These calculated values have been blurred a little, so none is exact

Task: estimate the approximate HSE result for a S atom occupying an O lattice site complexed with a W atom occupying a Hf lattice site (S_O–W_Hf) in monoclinic hafnium oxide (#14) (remark: a level of S_O–W_Hf may be missing).
Answer: binding energy (> 0 is attractive) for (S_O–W_Hf)[+4] from S_O[+2] + W_Hf[+2] -0.9 eV